# Values estimated by a neural network (not simulated directly)

According to ML-HSE06 + spin-orbit coupling, the In₀.₇₅Ga₀.₂₅As₀.₄₃₇₅P₀.₅₆₂₅/In₀.₈₇₅Al₀.₁₂₅As heterojunction, coherently strained to (001)-oriented InP (remark: this method failed a lab check) has an electron barrier from the first layer into the second of -0.14 eV.
According to ML-r2SCAN meta-GGA, Hf₂Ta₄Ge₆Bi₅Te (#99) has a shear modulus of 47.4 GPa.
At the ML-r2SCAN+rVV10 with HSE06 band edges level, ZnSnSb₂(110) contacted by ZrN(100) (remark: this method failed a lab check) shows an electron barrier of 0.54 eV.
At the ML-r2SCAN+rVV10 level, Sc₆Si₃₃Sn₂Pt₂ (#200) shows a shear modulus of 44.4 GPa.
According to ML-r2SCAN+rVV10, 1L-GeSe/As(01-12) has a unrelaxed work of separation of 0.43 J/m².
According to ML-r2SCAN+rVV10 with HSE06 band edges, Au_Zn in ZnGa₂Te₄ (#82) (defect formation energy minimized over growth conditions) (remark: further charges may be stable) has a formation energy with Fermi level in mid gap of 0.21 eV.
According to ML-r2SCAN+rVV10, B22H24O2 (P-1) has a mean electron effective mass of 5.9 electron masses.
At the ML model of a learned potential level, a-Ge₁₅Sb₂₄S₆₁ shows a density of 3.44 g/cm³.